Task: estimate the ML-r2SCAN+rVV10 result for Cmc21 BaZnF4(010) on Pm-3m Fe4N(100) (remark: this method failed a lab check).
Answer: W_sep 1.07 J m-2